Estimated by a model fitted to DFT

## lanthanum(111)/rutile-type zinc fluoride (110)
surrogate r²SCAN+rVV10 results
remark: this method failed a lab check: a work of adhesion's change between two substrates
work of separation W_sep: 2.1 J/m²

## silver(100)/zinc indium telluride (100)
surrogate r²SCAN+rVV10 results
remark: this method failed a lab check: work of separation
work of separation W_sep: 0.8 J/m²

## dicobalt boride (101)/barium metaplumbate (110)
surrogate r²SCAN+rVV10 results
remark: this method failed a lab check: work of separation
work of separation W_sep: 2.4 J/m²

## neodymium orthoborate (101)/monoclinic HZO(001) [ferroelectric hafnia (100)]
surrogate r²SCAN+rVV10 results
work of separation W_sep: 1.7 J/m²

## calcium fluoride (110)/gallium antimonide (110)
surrogate r²SCAN+rVV10 results
work of separation W_sep: 0.3 J/m²

## Pnma PdGe(101) on P4/mmm NbRu(110)
surrogate r²SCAN+rVV10 results
work of separation W_sep: 3.8 J/m²

## Pm-3m AuZn(111) on P4/mmm CoPt(001)
surrogate r²SCAN+rVV10 results
work of separation W_sep: 3.6 J/m²

## cubic lead titanate (100)/strontium metaantimonate (10-12)
surrogate r²SCAN+rVV10 results
work of separation W_sep: 1.5 J/m²

## platinum diarsenide (100)/Cu2ZnGeTe4(001)
surrogate r²SCAN+rVV10 results
work of separation W_sep: 1.2 J/m²

## strontium(10-10)/AgYTe2(001)
surrogate r²SCAN+rVV10 results
remark: this method failed a lab check: work of separation
work of separation W_sep: 0.8 J/m²

## Sc3InN(100)/Ta4N5(100)
surrogate r²SCAN+rVV10 results
work of separation W_sep: 3.7 J/m²

## tungsten disilicide (101)/dirhodium phosphide (100)
surrogate r²SCAN+rVV10 results
work of separation W_sep: 5 J/m²

## P-6m2 MoP(10-11) on Im-3m Nb(100)
surrogate r²SCAN+rVV10 results
work of separation W_sep: 4.3 J/m²

## Co2FeAl(110)/rhodium(110)
surrogate r²SCAN+rVV10 results
work of separation W_sep: 4.3 J/m²

## scandium diboride (10-11)/neodymium(0001)
surrogate r²SCAN+rVV10 results
work of separation W_sep: 2.5 J/m²

## lead(111)/lithium peroxide (10-10)
surrogate r²SCAN+rVV10 results
remark: this method failed a lab check: work of separation
work of separation W_sep: 0.4 J/m²

## P63/mmc Tc(0001) on Pm-3m RbCaF3(100)
surrogate r²SCAN+rVV10 results
remark: this method failed a lab check: work of separation
work of separation W_sep: 0.7 J/m²

## P63mc BeO(11-20) on F-43m ZnTe(110)
surrogate r²SCAN+rVV10 results
work of separation W_sep: 0.2 J/m²

## molybdenum diboride (10-14)/tantalum carbide (100)
surrogate r²SCAN+rVV10 results
work of separation W_sep: 2.5 J/m²

## titanium nitride (001)/orthorhombic perovskite-type calcium zirconate (001)
surrogate r²SCAN+rVV10 results
remark: this method failed a lab check: a work of adhesion's change between two substrates
work of separation W_sep: 1.3 J/m²

## Mo3Ga(100)/RbSmS2(0001)
surrogate r²SCAN+rVV10 results
remark: this method failed a lab check: work of separation
work of separation W_sep: 0.4 J/m²

## Cu3Al(100)/PdCu3(110)
surrogate r²SCAN+rVV10 results
work of separation W_sep: 3.2 J/m²

## hafnium tritelluride (001)/hexagonal cobalt(10-10)
surrogate r²SCAN+rVV10 results
work of separation W_sep: 1.6 J/m²

## dititanium oxide (10-10)/neodymium orthoborate (011)
surrogate r²SCAN+rVV10 results
remark: this method failed a lab check: work of separation
work of separation W_sep: 2.3 J/m²